Values estimated by a neural network for known or invented materials (not simulated directly):

With ML-r2SCAN, we obtain for amorphous Zr₈₀Ni₁₈W₂ (remark: a learned potential made the glass) a mean coordination of 12.4.
Calculations on amorphous Ge24Ga18Te58 with ML-r2SCAN+rVV10 (remark: a learned potential made the glass) yield a mean coordination of 3.0.
Calculations on amorphous Fe66Nb21P13 with ML-r2SCAN (remark: a learned potential made the glass) yield a mean coordination of 12.4.
Calculations on amorphous Ba₆₆H₃₄ (ρ = 2.215 g/cm³) with ML-r2SCAN+rVV10 (remark: a learned potential made the glass; the potential biases the coordination) yield a mean coordination of 6.9.
With ML-r2SCAN, we obtain for amorphous Co₇₀Fe₁₄Zr₉Hf₇ (remark: a learned potential made the glass) a mean coordination of 12.5.
With ML-r2SCAN, we obtain for amorphous Co₅₅Fe₂₇Ti₁₈ (remark: a learned potential made the glass) a mean coordination of 12.7.
Calculations on amorphous Fe₅₃Al₂₀Ni₁₅P₁₂ with ML-r2SCAN (remark: a learned potential made the glass) yield a mean coordination of 12.2.
With ML-r2SCAN+rVV10, we obtain for amorphous Ge16Se60Te24 (remark: a learned potential made the glass) a mean coordination of 2.3.
Calculations on amorphous Te₄₃Si₂₉Al₁₄In₁₄ with ML-r2SCAN+rVV10 (remark: a learned potential made the glass) yield a mean coordination of 3.3.
Calculations on amorphous B₄₅Zr₄₃C₁₂ (ρ = 2.341 g/cm³) with ML-r2SCAN+rVV10 (remark: a learned potential made the glass; the potential biases the coordination) yield a mean coordination of 6.7.
Calculations on amorphous Ge₃₆Se₃₀As₁₉Sn₁₅ with ML-r2SCAN+rVV10 (remark: a learned potential made the glass) yield a mean coordination of 3.2.
Calculations on amorphous Ti₄₇W₄₆Ta₇ with ML-r2SCAN (remark: a learned potential made the glass) yield a mean coordination of 12.7.
With ML-r2SCAN, we obtain for amorphous Al₇₄Mg₂₆ (remark: a learned potential made the glass) a mean coordination of 11.0.
Calculations on amorphous Si90Ag10 with ML-r2SCAN (remark: a learned potential made the glass) yield a mean coordination of 6.2.
Calculations on amorphous Se₄₀Ge₂₄Te₂₁Si₁₅ with ML-r2SCAN+rVV10 (remark: a learned potential made the glass) yield a mean coordination of 2.7.
Calculations on amorphous Fe₅₄Si₂₄Zr₁₈Co₄ with ML-r2SCAN (remark: a learned potential made the glass) yield a mean coordination of 12.1.